Surrogate-model predictions for materials that may not exist.

- a-Ba22Co13Fe65: ML-DFT-r2SCAN (remark: a learned potential made the glass) energy of formation from the elements 0.16 eV per atom
- melt-quenched amorphous GaBTeOxNy (Ga:B:Te = 67:26:7, O:N = 55:45): ML-r2SCAN+rVV10 (remark: a learned potential made the glass) energy of formation from the elements -1.40 eV per atom